# Properties predicted by machine learning for known or invented materials (not first-principles results)

According to ML-r²SCAN, HfNi$_{11}$P (C2/m, monoclinic) has a resistivity–mean free path product along the best axis of 10.9 ×10⁻¹⁶ Ω m². According to ML-r²SCAN, Sr15Y15Ni2Ag3 (P321) has a resistivity–mean free path product along the best axis of 47.4 ×10⁻¹⁶ Ω m². According to ML-r²SCAN, Ca2Cu3PdAs4 (P-4m2) has a resistivity–mean free path product along the best axis of 14.3 ×10⁻¹⁶ Ω m². At the ML-r²SCAN+U level, Zr$_2$AmPdO$_6$ (R3, rhombohedral) shows a resistivity–mean free path product along the best axis of 134 ×10⁻¹⁶ Ω m². According to ML-r²SCAN, La2Sc2Hg9In (C222) has a resistivity–mean free path product along the best axis of 18.7 ×10⁻¹⁶ Ω m². According to ML-r²SCAN, Sr2Ta3Ga4Al (P-4m2) has a resistivity–mean free path product along the best axis of 16.1 ×10⁻¹⁶ Ω m². According to ML-r²SCAN, Bi$_6$RhZn (P4/mmm, tetragonal) has a resistivity–mean free path product along the best axis of 18.3 ×10⁻¹⁶ Ω m². At the ML-r²SCAN level, Ca$_2$La$_3$Zr$_5$Ge$_2$B$_3$ (Imm2, orthorhombic) shows a resistivity–mean free path product along the best axis of 22.0 ×10⁻¹⁶ Ω m².